Ti7Cu47Sb14Pd4 (Pmma) | ML-HSE | estimated band gap E_g 0.00 eV
rhombohedral BaCa4Se5 (R-3m) | ML-HSE | estimated band gap E_g 2.68 eV
triclinic C9H11Br3Ti2O3 (P-1) | ML-HSE | estimated band gap E_g 3.15 eV
orthorhombic F6NiScTl (Imma) | ML-HSE | estimated band gap E_g 5.55 eV
InI3 (P63/m) | ML-evGW0 | estimated band gap E_g 3.45 eV
cubic BaF8Sr3 (Pm-3m) | ML-HSE | estimated band gap E_g 8.69 eV
rhombohedral Ba10F4IN5 (R-3m) | ML-HSE | estimated band gap E_g 1.84 eV
tetragonal H5Mg2Pt (I4mm) | ML-HSE | estimated band gap E_g 0.00 eV
monoclinic CsLiO8Ru2 (C2/m) | ML-HSE | estimated band gap E_g 1.14 eV
tetragonal InMg2N4V (I-42m) | ML-HSE | estimated band gap E_g 2.90 eV
monoclinic Rb4S6SiSn (Cm) | ML-HSE | estimated band gap E_g 3.53 eV
rhombohedral Mg17Nb6O32 (R-3m) | ML-HSE | estimated band gap E_g 5.00 eV
monoclinic AlCaGd9O12Se6 (C2/c) | ML-HSE | estimated band gap E_g 2.34 eV
trigonal Hg9O18S2Se (P3_121) | ML-HSE | estimated band gap E_g 2.44 eV
triclinic CuF16Sb2Zn2 (P-1) | ML-HSE | estimated band gap E_g 4.57 eV
orthorhombic HInSSe (Cmc2_1) | ML-HSE | estimated band gap E_g 1.95 eV
ScTlCrInSe6 (R-3) | ML-HSE | estimated band gap E_g 0.78 eV
C9H13CuIN9S3 (P-1) | an ML model of an optimally tuned hybrid with spin-orbit coupling | estimated band gap E_g 4.30 eV
monoclinic Al8CeO14 (C2/m) | ML-HSE | estimated band gap E_g 3.35 eV
tetragonal In4La3N10Sc3 (I-4) | ML-DD-r2SCANH with spin-orbit coupling | estimated band gap E_g 2.38 eV
orthorhombic BeN (beryllium mononitride) (Immm) | ML-HSE | estimated band gap E_g 2.33 eV
monoclinic BiLa7O24Zn8 (C2) | ML-HSE | estimated band gap E_g 1.05 eV
Cs2RuCl4F2 (I4/mmm) | ML-HSE | estimated band gap E_g 2.31 eV
monoclinic C4H8ClNO2At (P2_1/c) | ML-HSE | estimated band gap E_g 4.09 eV